ML estimates

With ML-r2SCAN+rVV10, we obtain for a-TaBaON (24.1 at.% Ta, 14.8 at.% Ba, 33.6 at.% O and 27.5 at.% N) (remark: a learned potential made the glass) an energy of formation ΔE_f of -2.30 eV per atom.